Estimated by a model fitted to DFT

Q: What does ML-estimated r2SCAN+rVV10 give for Pd13Te3(111) [Fd-3m]/TaS2(0001) [P63/mmc]?
A: The work of separation is 1.5 J/m².

Task: estimate the ML-estimated r2SCAN+rVV10 result for Im-3m Nb(110) on Pbcm TlF(100) (remark: this method failed a lab check: work of separation).
Answer: work of separation 0.7 J/m²

Q: What does ML-estimated r2SCAN+rVV10 give for VB2(10-11) [P6/mmm]/Pt2Si3(10-10) [P63/mmc]?
A: The work of separation is 2.3 J/m².

Q: What does ML-estimated r2SCAN+rVV10 give for Ag(100) [Fm-3m]/BaPdS2(110) [Cmcm] (remark: this method failed a lab check: work of separation)?
A: The work of separation is 0.8 J/m².

Task: estimate the ML-estimated r2SCAN+rVV10 result for Si(111) [Fd-3m]/Ca2GeO4(100) [Pnma].
Answer: work of separation 1.1 J/m²

Task: estimate the ML-estimated r2SCAN+rVV10 result for CuS(0001) [P63/mmc]/PtCoO2(0001) [R-3m].
Answer: work of separation 3.4 J/m²

Task: estimate the ML-estimated r2SCAN+rVV10 result for NbAu2(10-10) [P6/mmm]/Ti2GaC(0001) [P63/mmc].
Answer: work of separation 4.4 J/m²

Task: estimate the ML-estimated r2SCAN+rVV10 result for Bi(0001) on BN(110) (zinc blende structure) (remark: this method failed its lab check).
Answer: work of separation 0.5 J/m²

Q: What does ML-estimated r2SCAN+rVV10 give for PdGa(100) [P213]/BaHCl(001) [P4/nmm] (remark: this method failed a lab check: work of separation)?
A: The work of separation is 0.4 J/m².

Task: estimate the ML-estimated r2SCAN+rVV10 result for GaAs(100) [F-43m]/VFeSb(110) [F-43m].
Answer: work of separation 2.3 J/m²

Task: estimate the ML-estimated r2SCAN+rVV10 result for a Bi(0001) coating on CaF2(110) (fluorite structure) (remark: this method failed a lab check: a work of adhesion's change between two substrates).
Answer: work of separation 0.2 J/m²

Task: estimate the ML-estimated r2SCAN+rVV10 result for Co2Al9(001) [P21/c]/La(0001) [P63/mmc].
Answer: work of separation 2.5 J/m²

Task: estimate the ML-estimated r2SCAN+rVV10 result for Nb5N6(0001) [P63/mcm]/TbHg(110) [Pm-3m].
Answer: work of separation 2.5 J/m²

Q: What does ML-estimated r2SCAN+rVV10 give for C2/m Pt3Si(10-1) on Fm-3m PrH2(110)?
A: The work of separation is 2.6 J/m².

Q: What does ML-estimated r2SCAN+rVV10 give for YPt3(100) [Pm-3m]/SrS2(112) [I4/mcm] (remark: this method failed a lab check: work of separation)?
A: The work of separation is 1.8 J/m².

Q: What does ML-estimated r2SCAN+rVV10 give for PdHg(101) [P4/mmm]/Pd16S7(110) [I-43m]?
A: The work of separation is 2.2 J/m².

Task: estimate the ML-estimated r2SCAN+rVV10 result for Pt2Ge3(100) [Pnma]/NaYS2(0001) [R-3m] (remark: this method failed a lab check: work of separation).
Answer: work of separation 0.9 J/m²

Task: estimate the ML-estimated r2SCAN+rVV10 result for a Ta(110) coating on LaGaO3(120) (orthorhombic perovskite structure) (remark: this method failed a lab check: a work of adhesion's change between two substrates).
Answer: work of separation 2.6 J/m²

Task: estimate the ML-estimated r2SCAN+rVV10 result for Fm-3m Rh2P(110) on Fm-3m CeO2(110) (remark: this method failed a lab check: work of separation).
Answer: work of separation 1.8 J/m²

Task: estimate the ML-estimated r2SCAN+rVV10 result for I4/mmm Sr2TiO4(001) on F-43m CdSe(100).
Answer: work of separation 0.6 J/m²

Task: estimate the ML-estimated r2SCAN+rVV10 result for YSe(100) [Fm-3m]/SiGe(110) [F-43m] (remark: this method failed a lab check: work of separation).
Answer: work of separation 1.8 J/m²

Q: What does ML-estimated r2SCAN+rVV10 give for I41/amd Sn(110) on Pm-3m MgAu(111)?
A: The work of separation is 1.6 J/m².

Task: estimate the ML-estimated r2SCAN+rVV10 result for IrO2(100) [P42/mnm]/Nb3Au(100) [Pm-3n].
Answer: work of separation 5.6 J/m²

Q: What does ML-estimated r2SCAN+rVV10 give for Cu3Ge(100) [Pmmn]/Ti(10-10) [P63/mmc]?
A: The work of separation is 3.6 J/m².